According to ML-DFT-r2SCAN, Cu4Mg8Y (I4/mmm, tetragonal) has a predicted band gap of 0.0 eV. According to ML-r2SCAN+rVV10 with HSE06 band edges, Ni(001)/LaAlO3(10−10) (rhombohedral perovskite type) has an electron barrier of 2.0 eV.